Machine-learning estimates, not calculations

surrogate hybrid DFT (HSE06) gives a hydrogen interstitial defect neighboring a nitrogen interstitial defect in HfO2 (Pca21, orthorhombic) (remark: shallow levels aren't counted) a charge-state transition level (0/−2) referenced to the VBM of 4.28 eV.